Compound	Symmetry	System	Theory	Remark	Result
monoclinic ClI2PbScSe	P21	-	ML-r²SCAN+rVV10	-	hole mass 1.05 m_e
amorphous SnO2–In2O3–ZnO–ZrO2 (42.4 mol% SnO2, 17.6 mol% In2O3, 29.4 mol% ZnO, 10.6 mol% ZrO2)	-	-	ML-r²SCAN+rVV10	a learned potential made the glass	Young's modulus 115 GPa
β-Ga2O3/β-Al0.75In0.5Ga0.75O3 interface, (010) orientation, at the in-plane lattice constant of β-Al0.25Ga1.75O3	-	-	an ML model of a dielectric-dependent hybrid with spin–orbit coupling	this method failed a lab check	hole barrier from the first layer into the second -0.08 eV
Ca7U2Sn2N10	P-3m1	-	ML-r²SCAN, quasi-harmonic to first order	-	mean linear thermal expansion at 300 K by r2SCAN 11.2 10⁻⁶/K
monoclinic Cu2O8SnTi2	C2/m	-	ML-r²SCAN+U and HSE06	-	static dielectric constant 22.7
In0.3125Al0.6875P/AlAs0.625P0.375 interface, (001) orientation, at the in-plane lattice constant of GaP	-	-	ML-HSE06 with spin–orbit coupling	this method failed a lab check	electron barrier from the first layer into the second -0.05 eV
monoclinic CaMnO6Zr2	C2/c	-	ML-r²SCAN+U+rVV10	-	formation energy -3.31 eV per atom
β-AlGaO3/β-Al1.5In0.5O3 interface, (−201) orientation, at the in-plane lattice constant of β-AlGaO3	-	-	an ML model of a dielectric-dependent hybrid with spin–orbit coupling	this method failed a lab check	electron barrier from the first layer into the second 0.03 eV
monoclinic GeO4Pt	P2/c	-	ML-r²SCAN, quasi-harmonic to first order	-	mean linear thermal expansion at 300 K by r2SCAN 4.9 10⁻⁶/K
R-3m GeSb2Te4(0001) on R-3m NaTmS2(10-14)	-	-	ML-r²SCAN+rVV10 with HSE06 band edges	4f levels left out	valence offset (film less substrate) 1.07 eV
rhombohedral BaCa2Na2O18Zr7	R-3	-	ML-DFT (r2SCAN)	-	static dielectric constant 20.3
PdCu on c-BN(001)	-	-	ML-DFT (r2SCAN)	-	interface energy 4.52 J/m²
triclinic Fr3O8PtRb3Sn	P-1	-	ML-DFT (r2SCAN)	-	hole mass 16.3 m_e
Ag2CdSiTeSe3	Cm	at 300 K	ML-DFT (r2SCAN)	-	isotopically pure lattice thermal conductivity 0.51 W/(m K)
As3RhPd12	P4/mmm	-	ML-DFT (r2SCAN)	-	formation energy -0.15 eV per atom
trigonal Ag2Pd(10-13) surface	P-3m1	-	an ML model of the study of adsorption in HSE06+D4 (starting from r²SCAN's structures)	-	adsorption energy of COOH by HSE06+D4 -0.89 eV
monoclinic Mn2PaRb3S6	C2/m	-	ML-DFT (r2SCAN)	-	hole mass 3.8 m_e
Ca5Sc5Ni2Ag4Rh4	P1	-	ML-DFT (r2SCAN)	-	shear modulus 24.7 GPa
rhombohedral BeBi2S4	R-3m	neutral S monovacancy, S-rich	ML-HSE06+D3	-	formation energy 1.63 eV
monoclinic Ag2Mg2O6Te(010) surface	C2/m	from the bulk band edges	ML-hybrid DFT (HSE06)	-	ionization energy 5.63 eV
Ge/Al0.875Ga0.125As interface, (001) orientation, at the in-plane lattice constant of GaAs	-	-	ML-HSE06 with spin–orbit coupling	this method failed a lab check	hole barrier from the first layer into the second 1.15 eV
amorphous ZrO2–SiO2–Sc2O3–Y2O3 (39.7 mol% ZrO2, 32.1 mol% SiO2, 15.4 mol% Sc2O3, 12.8 mol% Y2O3)	-	-	ML-r²SCAN with HSE06's shift	a learned potential made the glass; this method failed a lab check	estimated Tauc gap 5.50 eV
Sr2TeO5	Pnma	(011) surface	ML-r²SCAN+rVV10	-	ionization energy 5.12 eV
tetragonal MgP2	P43212	C substitutional on P	ML-r²SCAN with HSE06 band edges	further charges may be stable	transition level above valence band (0/-1) 1.02 eV